Machine-learning estimates, not calculations

the interface between Ca(111) and BaWO4(101) (scheelite type) was studied in ML-estimated r²SCAN+rVV10 (remark: this method failed a lab check: a work of adhesion's change between two substrates), where its interface separation energy equals 0.8 J/m2. As(0001) [R-3m]/RbTmS2(10-14) [R-3m] was studied in ML-estimated r²SCAN+rVV10 (remark: this method failed a lab check: work of separation), where its work of separation per unit area equals 0.3 J/m2. Within ML-estimated r²SCAN+rVV10, Fm-3m ZrN(100) on C2 Ni5Ge3(100) is found to have a work of separation per unit area of 3.1 J/m2. Within ML-estimated r²SCAN+rVV10, P-3m1 Ge2Sb2Te5(0001) on P21/c Ba2Bi2O5(10-1) is found to have a work of separation per unit area of 0.3 J/m2. P-6m2 ZrTe(10-10) on Pm-3m VRh3(100) was studied in ML-estimated r²SCAN+rVV10, where its work of separation per unit area equals 2.3 J/m2. Within ML-estimated r²SCAN+rVV10, Be(0001) [P6_3/mmc]/Mo3Ge(111) [Pm-3n] is found to have a work of separation per unit area of 3.9 J/m2. Within ML-estimated r²SCAN+rVV10, the interface between Ag(111) and TiSi(210) (FeB type) (remark: this method has passed no lab check, and failed one on pairs that react) is found to have an interface separation energy of 2 J/m2. LuS(100) [Fm-3m]/Cd(10-11) [P6_3/mmc] was studied in ML-estimated r²SCAN+rVV10, where its work of separation per unit area equals 1.2 J/m2. Within ML-estimated r²SCAN+rVV10, Pm-3m NiAl(111) on P-31m InSiTe3(0001) (remark: this method failed a lab check: work of separation) is found to have a work of separation per unit area of 1.6 J/m2. Within ML-estimated r²SCAN+rVV10, Pnma Sr2Sn(001) on I4/mmm Cs2HgO2(001) is found to have a work of separation per unit area of 0.6 J/m2. BaCu2O2(001) [I4_1/amd]/SrSnO3(010) [Pnma] was studied in ML-estimated r²SCAN+rVV10, where its work of separation per unit area equals 2.6 J/m2. Mo3Si(100) [Pm-3n]/Mo3Ge(100) [Pm-3n] was studied in ML-estimated r²SCAN+rVV10, where its work of separation per unit area equals 5.1 J/m2.